Estimated by a model fitted to DFT

Crystal & Symmetry & System & Method & Result \\
\hline
rock-salt MgO & - & Mn_i defect and a vacant O site side by side & ML-estimated HSE06 & reaction energy gain for v_O(+2) + Mn_i(+4) → v_O–Mn_i(+6) -2.74 eV \\
HfZrO4 & Pc & nearest-neighbor pair of a missing Zr atom and Al in place of one Hf atom, an ordered alloy & estimated HSE06 & energy gain upon Al_Hf(0) + v_Zr(0) → Al_Hf–v_Zr(0) 1.06 eV \\
bixbyite In2O3 & Ia-3 & complex of Ba in place of one In atom and a Br atom occupying an O site & estimated HSE06 & binding energy (positive if they attract) (Ba_In(+1) + Br_O(+1) → Ba_In–Br_O(+2)) 1.06 eV \\
zinc-blende GaAs & - & H at an interstitial site paired with an interstitial H atom at nearest-neighbour distance & ML-estimated HSE06 & charge-conserving binding energy for H_i(-1) + H_i(+1) → H_i–H_i(0) 1.89 eV \\
hexagonal GaN & - & Al-on-Ga substitution and the Se_N substitutional defect on neighbouring sites & ML-predicted HSE06 & binding energy (positive if they attract) (between neutral defects) -0.09 eV \\
bixbyite Y2O3 & - & single Mn atom replacing Y paired with a vacancy on the Y sublattice at nearest-neighbour distance & ML-HSE06 & binding energy (positive if they attract) (Fermi level at the conduction band's bottom) -0.95 eV \\
SiGe, ordered as zinc blende (the real alloy is random) & - & Ru on Si's site next to interstitial Co & ML-estimated HSE06 & binding energy (positive if they attract) (Fermi level at the conduction band's bottom) 0.89 eV \\
monoclinic HfO2 & P21/c & substitutional nitrogen on the oxygen sublattice next to a vacancy on the oxygen site & estimated HSE06 & pair binding energy at total charge 0 0.44 eV \\
theta-Al2O3 & C2/m & N on O's site next to S on O's site & ML-predicted HSE06 & binding energy (attraction positive) for N_O(-1) + S_O(0) → N_O–S_O(-1) 0.05 eV \\
wurtzite AlN & P63mc & C on N's site next to Sn on Al's site & ML-HSE06 & binding energy of the complex formed via C_N(0) + Sn_Al(+1) → C_N–Sn_Al(+1) 0.63 eV \\
bulk 2H-MoS2 & - & Ta_Mo-S_i complex & surrogate HSE06 & Fermi-level-dependent binding energy at the conduction band's bottom 0.22 eV \\
beta-Ga2O3 & - & sulfur in place of one oxygen atom paired with a tungsten atom occupying a gallium site & estimated HSE06 & pair binding energy (S_O(0) + W_Ga(+1) → S_O–W_Ga(+1)) -0.07 eV \\
low quartz (SiO2) & - & As on O's site next to interstitial Cu & ML-HSE06 & binding energy (attraction positive) for As_O(0) + Cu_i(+1) → As_O–Cu_i(+1) 1.27 eV \\
wurtzite BeO & P63mc & complex of Ca in place of one Be atom and P on the O site & estimated HSE06 & fixed-charge binding energy (q = +3) 2.38 eV \\
wurtzite ZnO & P63mc & P substituting for O next to Si in place of one Zn atom & ML-HSE06 & pair binding energy for a Fermi level at the valence band's top -1.43 eV \\
anatase TiO2 & I41/amd & Si on Ti's site next to Y on Ti's site & surrogate HSE06 & neutral binding energy 0.34 eV \\
zinc-blende CdTe & F-43m & Mg_Cd-Si_Cd complex & surrogate HSE06 & charge-neutral pair binding energy 0.15 eV \\
monoclinic ZrO2 & P21/c & Mg on Zr's site next to Zn on Zr's site & ML-estimated HSE06 & energy lowering upon pairing, Mg_Zr(-2) + Zn_Zr(-2) → Mg_Zr–Zn_Zr(-4) -0.53 eV \\
zircon-type HfSiO4 & - & S on O's site next to Sr on Si's site & ML-predicted HSE06 & energy gain upon S_O(0) + Sr_Si(-2) → S_O–Sr_Si(-2) 0.63 eV \\
zinc-blende ZnS & F-43m & first-neighbour pair formed by the H_i defect and Ga at a site normally held by S & ML-estimated HSE06 & charge-neutral pair binding energy 2.59 eV \\
zinc-blende GaSb & F-43m & nearest-neighbour configuration of Nb on the Ga sublattice and Mn at an interstitial site & ML-estimated HSE06 & pair binding energy (Nb_Ga(0) + Mn_i(0) → Nb_Ga–Mn_i(0)) 0.31 eV \\
zinc-blende InP & F-43m & nearest-neighbour pair of Cd substituting for In and a single Cu atom replacing In & ML-HSE06 & defect-pair binding energy for Cd_In(-1) + Cu_In(0) → Cd_In–Cu_In(-1) 0.15 eV \\
4H-SiC & - & Pd on C's site next to interstitial C & ML-estimated HSE06 & binding energy of the neutral pair 2.49 eV \\
ceria (CeO2) & Fm-3m & Hf-on-Ce substitution paired with a single K interstitial at nearest-neighbour distance & ML-estimated HSE06 & binding energy of the +1 complex 0.39 eV \\